# ML estimates for possibly hypothetical materials

BaYP in P4/nmm, no. 129 was studied in ML-r2SCAN+rVV10, where its estimated band gap equals 0.0 eV.

LaTiF7 in P2221, no. 17 was studied in ML-DFT (r2SCAN), where its estimated band gap equals 5.0 eV.

UCr5Ge3 in P21/m was studied in ML-DFT (r2SCAN), where its estimated band gap equals 0.0 eV.

TaNbCS2 in P3m1, no. 156 was studied in ML-r2SCAN+rVV10, where its estimated band gap equals 0.0 eV.

Y5Fe2Pd in I4/mcm, no. 140 was studied in ML-DFT (r2SCAN), where its estimated band gap equals 0.0 eV.

Bi6SeO12 in R-3, no. 148 was studied in ML-r2SCAN+rVV10, where its estimated band gap equals 2.1 eV.

Within ML-r2SCAN+U+rVV10, YbMn2As2S4O21 in P-3m1, no. 164 is found to have an estimated band gap of 0.4 eV.

KGaAs2O5 in P-421c, no. 114 was studied in ML-DFT (r2SCAN), where its estimated band gap equals 4.1 eV.